A fitted model's guesses for materials that may not exist

amorphous 31.6Al2O3–44.7SiO2–23.7ZnO (mol%) / ML-r²SCAN+rVV10 (remark: a learned potential made the glass) / ΔEf: -2.87 eV per atom
CuGaC2AsP3 (P1) / ML-r²SCANh / high-frequency dielectric constant: 10.2